crystal; space group; system; method; result
ordered AlSb0.8P0.2; I-4, No. 82; -; ML-r²SCAN + SOC; spin-splitting parameter α of the valence band 0.1119 eV Å
Au10OP4; R-3m; -; ML-r²SCAN; intensity reflection coefficient at 633 nm 49.6 %
Be6V7S16O8; P-1, No. 2; neutral vanadium vacancy; ML-r²SCAN+U; total magnetic moment change ΔM upon vacancy formation -1.676 Bohr magnetons
Hf4Nb2BIr7Ru3; R3m, No. 160; -; ML-r²SCAN; ratio of absorption cross-section to particle volume for a small sphere suspended in water at wavelengths of 400 to 700 nm 7.81 μm²/μm³